Estimated by a model fitted to DFT

cubic MgPd(100) on body-centered cubic W(111) was studied in ML-predicted r²SCAN+rVV10, where its work of separation equals 4.04 J/m². Within ML-predicted r²SCAN+rVV10, the LiCl(110)/Pd(111) interface (remark: this method failed a lab check: a work of adhesion's change between two substrates) is found to have a work of separation of 0.74 J/m². Within ML-predicted r²SCAN+rVV10, tetragonal Mo<sub>2</sub>N(001) on monoclinic CuAl(001) is found to have a work of separation of 2.78 J/m². Within ML-predicted r²SCAN+rVV10, B2 NdHg(111) on tetragonal CrO<sub>2</sub>(110) is found to have a work of separation of 3.25 J/m². P6/mmm YCu5(0001) on P63/mmc AuSn(10-10) was studied in ML-predicted r²SCAN+rVV10, where its work of separation equals 2.33 J/m². ζ-Fe2N-type W<sub>2</sub>C(111) on cubic Nb<sub>3</sub>Al<sub>2</sub>C(100) was studied in ML-predicted r²SCAN+rVV10, where its work of separation equals 5.21 J/m². Within ML-predicted r²SCAN+rVV10, tetragonal YPO<sub>4</sub>(110) on tetragonal ScVO<sub>4</sub>(110) is found to have a work of separation of 1.55 J/m². cubic TiW(110) [bcc (110)] on cubic FeNi<sub>3</sub>(111) was studied in ML-predicted r²SCAN+rVV10, where its work of separation equals 5.35 J/m². Within ML-predicted r²SCAN+rVV10, trigonal Ho<sub>2</sub>O<sub>2</sub>Se(01-11) on orthorhombic PtO<sub>2</sub>(010) is found to have a work of separation of 1.95 J/m². body-centered cubic Nb(111) on cubic ZrB<sub>12</sub>(111) was studied in ML-predicted r²SCAN+rVV10, where its work of separation equals 5.37 J/m². Within ML-predicted r²SCAN+rVV10, I4/mmm Y2BiO2(103) on Fm-3m InTe(111) is found to have a work of separation of 0.77 J/m². Within ML-predicted r²SCAN+rVV10, B1 NdTe(100) on orthorhombic LaRh(010) is found to have a work of separation of 1 J/m². Within ML-predicted r²SCAN+rVV10, β-Co(100) on monoclinic Nb<sub>2</sub>Se(001) is found to have a work of separation of 2.2 J/m². Within ML-predicted r²SCAN+rVV10, orthorhombic SiSe<sub>2</sub>(010) on B1 LiH(100) is found to have a work of separation of 0.2 J/m². Within ML-predicted r²SCAN+rVV10, tetragonal Fe<sub>2</sub>B(001) on cubic ScN(100) (remark: this method failed a lab check: work of separation) is found to have a work of separation of 1.93 J/m². I41md TaP(101) on Fm-3m MgO(100) was studied in ML-predicted r²SCAN+rVV10 (remark: this method failed a lab check: work of separation), where its work of separation equals 0.57 J/m². cubic LaZn(110) on tetragonal ZnGeP<sub>2</sub>(100) was studied in ML-predicted r²SCAN+rVV10 (remark: this method failed a lab check: work of separation), where its work of separation equals 2.31 J/m². γ-Ni(110) on orthorhombic SrZrO<sub>3</sub>(001) was studied in ML-predicted r²SCAN+rVV10 (remark: this method failed a lab check: work of separation), where its work of separation equals 2 J/m². cubic antiperovskite Sr<sub>3</sub>BiN(110) on cubic InSb(110) was studied in ML-predicted r²SCAN+rVV10, where its work of separation equals 0.84 J/m². P63/mmc Be(0001) on Pn-3m SiC2N4(111) was studied in ML-predicted r²SCAN+rVV10 (remark: this method failed a lab check: work of separation), where its work of separation equals 1.16 J/m². Within ML-predicted r²SCAN+rVV10, FeB-type ZrGe(001) on cubic AlAs(111)A (remark: this method failed a lab check: work of separation) is found to have a work of separation of 1.49 J/m². Within ML-predicted r²SCAN+rVV10, tetragonal Nb<sub>3</sub>B<sub>2</sub>(100) on monoclinic TaS<sub>3</sub>(10-2) is found to have a work of separation of 2.61 J/m². Within ML-predicted r²SCAN+rVV10, Fm-3m Ca(110) on P63/mmc MoS2(0001) (remark: this method failed a lab check: work of separation) is found to have a work of separation of 1.27 J/m². B2 TmTl(111) on cubic CoSi(111) was studied in ML-predicted r²SCAN+rVV10, where its work of separation equals 3.07 J/m².